compound  space group  case  theory  remark  result
Ti2In2O7  C2/m, No. 12  Cl_O center, in the growth regime where the defect forms most readily  ML-r²SCAN with HSE06 band edges  further charges may be stable  formation energy with Fermi level in mid gap 0.60 eV
Ba12Co2Tc3Mo6O40  R-3m  -  ML-r²SCAN  -  mean electron effective mass 6.2 m_e
TiAl(101) deposited on Mo5Si3(101)  -  -  ML-r²SCAN+rVV10  this method failed a lab check  work of separation 4.01 J/m²
GaIn in contact with Al2O3  -  -  ML-r²SCAN  a learned potential made the glass  unrelaxed work of separation 0.51 J/m²
CoTbSi2  Cmcm, No. 63  (112) surface plane  ML-r²SCAN  -  work function 4.11 eV
Cu2SiO3  Imm2, No. 44  temperature: 300  ML-r²SCAN  -  mean lattice thermal conductivity with one isotope of each element at 300 K by the Boltzmann equation in r2SCAN 3.8 W/(m K)
NbZrSb  Pnma, No. 62  -  ML-r²SCAN  without LO-TO splitting  highest zone-center phonon frequency 253 cm-1
Au4LiKF24  P-4m2, No. 115  -  ML-r²SCAN+rVV10  -  hole mass 8.6 m_e
Al2CaBa3Sb2Se12  Pn-3m, No. 224  -  ML-r²SCAN  -  shear modulus 19.2 GPa
Re(0001) on Li2O(110) (antifluorite structure)  -  -  ML-r²SCAN+rVV10  this method failed a lab check  work of separation 1.28 J/m²
MgLiSi3As5  Pna21, No. 33  -  ML-r²SCAN  -  predicted band gap 1.47 eV
AuCuMg3La2  P-1, No. 2  -  ML-r²SCAN  -  shear modulus 19.9 GPa